amorphous Si27Ge26Te47 by ML-r2SCAN+rVV10 (remark: a learned potential made the glass) → Young's modulus of elasticity 30.4 GPa
Ti22.9Sc12.1Hf5.2O30.5N29.3 glass by ML-r2SCAN+rVV10 (remark: a learned potential made the glass) → Young's modulus of elasticity 156 GPa
iron-silicon-phosphorus glass (58 at.% Fe, 29 at.% Si and 13 at.% P) by ML-DFT-r2SCAN (remark: a learned potential made the glass; the modulus is about 15% above a fully relaxed glass's) → Young's modulus of elasticity 170 GPa
Hf16.1Ti11.8Si4Y1.7O66.4 glass by ML-r2SCAN+rVV10 (remark: a learned potential made the glass) → Young's modulus of elasticity 126 GPa
amorphous La58Hf37Si5 oxide by ML-r2SCAN+rVV10 (remark: a learned potential made the glass) → Young's modulus of elasticity 96 GPa
arsenic-antimony-tellurium glass (28 at.% As, 26 at.% Sb and 46 at.% Te) by ML-r2SCAN+rVV10 (remark: a learned potential made the glass) → Young's modulus of elasticity 22.1 GPa
gold-carbon glass (65 at.% Au and 35 at.% C, 2.637 g/cm3) by ML-r2SCAN+rVV10 (remark: a learned potential made the glass) → Young's modulus of elasticity 121 GPa
iron-tantalum-tin glass (93 at.% Fe, 4 at.% Ta and 3 at.% Sn) by ML-DFT-r2SCAN (remark: a learned potential made the glass; the modulus is about 15% above a fully relaxed glass's) → Young's modulus of elasticity 143 GPa
iron-molybdenum-aluminum-cobalt glass (57 at.% Fe, 17 at.% Mo, 14 at.% Al and 12 at.% Co) by ML-DFT-r2SCAN (remark: a learned potential made the glass; the modulus is about 15% above a fully relaxed glass's) → Young's modulus of elasticity 149 GPa
amorphous As24Se67S9 by ML-r2SCAN+rVV10 (remark: a learned potential made the glass) → Young's modulus of elasticity 13.0 GPa
Ta14.4Si6.3W4.8Al4.5O69.9 glass by ML-r2SCAN+rVV10 (remark: a learned potential made the glass) → Young's modulus of elasticity 67 GPa
indium-carbon-oxygen glass (15 at.% In, 80 at.% C and 5 at.% O, 2.307 g/cm3) by ML-r2SCAN+rVV10 (remark: a learned potential made the glass) → Young's modulus of elasticity 194 GPa
hafnium-antimony-selenium glass (18 at.% Hf, 47 at.% Sb and 35 at.% Se) by ML-r2SCAN+rVV10 (remark: a learned potential made the glass) → Young's modulus of elasticity 36.4 GPa
Ti18.2La9.1Ta6.4O66.2 glass by ML-r2SCAN+rVV10 (remark: a learned potential made the glass) → Young's modulus of elasticity 102 GPa
amorphous Al49Ge15S21Sb15 by ML-r2SCAN+rVV10 (remark: a learned potential made the glass) → Young's modulus of elasticity 68 GPa
amorphous La53Ta31Mg8Hf8 oxide by ML-r2SCAN+rVV10 (remark: a learned potential made the glass) → Young's modulus of elasticity 91 GPa